compound; space group; system; theory; remark; result
boron phosphide (BP); F-43m, #216; H_i defect, growth conditions most conducive to defect formation; ML-r2SCAN with HSE06 band edges; further charges may be stable; energy of defect formation with the Fermi level at the gap centre 3.33 eV
zinc silicate phase IV; -; Ti_Zn defect; an ML model of the study of a defect (r2SCAN, against HSE06's band edges); further charges may be stable; mid-gap defect formation energy in the most favourable chemical-potential limit -0.67 eV
Sr2HgO3; Cmc21, #36; V_O defect, growth conditions most conducive to defect formation; ML-r2SCAN with HSE06 band edges; further charges may be stable; energy of defect formation with the Fermi level at the gap centre 0.85 eV
strontium pyrophosphate (Sr2P2O7); C2/c, #15; C_P defect; an ML model of the study of a defect (r2SCAN, against HSE06's band edges); further charges may be stable; mid-gap defect formation energy in the most favourable chemical-potential limit 1.62 eV
Cd2ZnTe3; Cc, #9; Al_Zn defect, growth conditions most conducive to defect formation; ML-r2SCAN+rVV10 with HSE06 band edges; further charges may be stable; energy of defect formation with the Fermi level at the gap centre -0.06 eV
Ca3VN3; Cmcm, #63; C_N defect, growth conditions most conducive to defect formation; ML-r2SCAN with HSE06 band edges; further charges may be stable; energy of defect formation with the Fermi level at the gap centre 1.16 eV
BiSbTe3; P2/m, #10; H_i defect; an ML model of the study of a defect (r2SCAN+rVV10, against HSE06's band edges); further charges may be stable; mid-gap defect formation energy in the most favourable chemical-potential limit 1.64 eV
Cd4OS3; Pmn21; Ge on S's site; an ML model of the study of a defect (r2SCAN, against HSE06's band edges); further charges may be stable; mid-gap defect formation energy in the most favourable chemical-potential limit 1.96 eV
Ba2SrTeO6; R-3, #148; Li_Sr defect, growth conditions most conducive to defect formation; ML-r2SCAN with HSE06 band edges; further charges may be stable; energy of defect formation with the Fermi level at the gap centre -0.51 eV
InGaP2; P-4m2, #115; Si_Ga defect; an ML model of the study of a defect (r2SCAN, against HSE06's band edges); further charges may be stable; mid-gap defect formation energy in the most favourable chemical-potential limit 0.13 eV
Cu2ZnGeS4; I-42m; Fe on Zn's site, in the growth that favours it most; ML-r2SCAN with HSE06 band edges; further charges may be stable; energy of defect formation with the Fermi level at the gap centre 0.09 eV
PoSe3; P-3m1, #164; Nb_Po defect, growth conditions most conducive to defect formation; ML-r2SCAN+rVV10 with HSE06 band edges; further charges may be stable; energy of defect formation with the Fermi level at the gap centre 0.65 eV